Compound	Method	Remark	Work per unit area to separate the interface into two free surfaces [J/m^2]
Fd-3m Ge(111) on P63/mmc GaS(0001)	ML-r2SCAN+rVV10	this method failed a lab check	0.33
cubic RbI (100)/cubic C (100) interface	ML-r2SCAN+rVV10	this method failed a lab check	0.34
Pm-3m LiTl(110) on P3121 Se(10-10)	ML-r2SCAN+rVV10	this method failed a lab check	1.14
tetragonal Pb2ZrTiO6 (110) [perovskite (100)]/hexagonal WB2 (0001) interface	ML-r2SCAN+rVV10	this method failed a lab check	2.77
cubic NaF (100)/orthorhombic CaBr2 (010) interface	ML-r2SCAN+rVV10	this method failed a lab check	0.17
I4/mmm Mn2Au(001) on Cmc21 Si2N2O(010)	ML-r2SCAN+rVV10	this method failed a lab check	2.28
fcc Pt (111)/zircon-type ZrSiO4 (100) interface	ML-r2SCAN+rVV10	this method failed a lab check	1.03
Fd-3m Ca2Ta2O7(110) on I-42d CuGaSe2(110)	ML-r2SCAN+rVV10	this method failed a lab check	0.63
trigonal ZrS2 (0001)/tetragonal Nb21S8 (110) interface	ML-r2SCAN+rVV10	this method failed a lab check	2.34
ferroelectric orthorhombic HfO2 (100)/cubic PbS (100) interface	ML-r2SCAN+rVV10	this method failed a lab check	0.76
delafossite PtCoO2 (0001)/hexagonal MoS2 (0001) interface	ML-r2SCAN+rVV10	this method failed a lab check	2.38
cubic AgBr (100)/kesterite Cu2ZnSnS4 (001) interface, fit 2	ML-r2SCAN+rVV10	this method failed a lab check	0.81
I-4 Ni3P(100) on P4/mmm MnPd(001), fit 2	ML-r2SCAN+rVV10	this method failed a lab check	3.55
P63/mmc Pt2Si3(0001) on P63/mmc CuS(0001)	ML-r2SCAN+rVV10	this method failed a lab check	2.12
trigonal Te (10-10)/rock-salt LiF (100) interface	ML-r2SCAN+rVV10	this method failed a lab check	0.21
CsCl-type LiTl (100)/c-BN (100) interface	ML-r2SCAN+rVV10	this method failed a lab check	2.08
bcc Li (110)/Ti2S (0001) [P6_3/mmc] interface	ML-r2SCAN+rVV10	this method failed a lab check	2.25
CsCl-type PrHg (100)/cubic KMgF3 (100) interface	ML-r2SCAN+rVV10	this method failed a lab check	0.82
fcc Rh (100)/apatite Ca5P3O12F (0001) interface	ML-r2SCAN+rVV10	this method failed a lab check	0.76
P63/m PrBr3(10-10) on I41md NbP(001)	ML-r2SCAN+rVV10	this method failed a lab check	1.19
bcc Li (110)/tetragonal AgGaS2 (110) interface	ML-r2SCAN+rVV10	this method failed a lab check	1.83
hcp Os (10-10)/orthorhombic SrN6 (001) interface	ML-r2SCAN+rVV10	this method failed a lab check	1.82
chalcopyrite CuInTe2 (110)/cubic InSb (110) interface	ML-r2SCAN+rVV10	this method failed a lab check	0.96
cubic Na2S (111)/antifluorite Ir2P (100) interface	ML-r2SCAN+rVV10	this method failed a lab check	1.38
cubic BaMoO3 (110)/aragonite-type LaBO3 (011) interface	ML-r2SCAN+rVV10	this method failed a lab check	1.16
cubic SrTl (111)/trigonal SiO2 (10-10) interface	ML-r2SCAN+rVV10	this method failed a lab check	2.56
delafossite PtCoO2 (0001)/1T'-MoTe2 (001) interface	ML-r2SCAN+rVV10	this method failed a lab check	2.57
CrB-type NiB (010)/orthorhombic CrB (111) interface, fit 3	ML-r2SCAN+rVV10	this method failed a lab check	3.51
Pnma TiSi(210) on Amm2 BaTiO3(010)	ML-r2SCAN+rVV10	this method failed a lab check	1.43
orthorhombic AlGaN2 (100) [wurtzite (11-20)]/orthorhombic TcP3 (100) interface	ML-r2SCAN+rVV10	this method failed a lab check	2.02
monoclinic Cu2SiS3 (010)/cubic SrTiO3 (110) interface	ML-r2SCAN+rVV10	this method failed a lab check	1.35
R-3 YI3(0001) on P-6m2 WN(0001)	ML-r2SCAN+rVV10	this method failed a lab check	0.70